# Predictions of a model fitted to DFT for real and hypothetical materials

| Compound | Theory | Remark | Work of separation [J/m²] |
|---|---|---|---|
| Pnma Sr2Sn(100) on Ibam Ba2ZnAs2(010) | ML-r²SCAN+rVV10 | this method failed a lab check | 0.73 |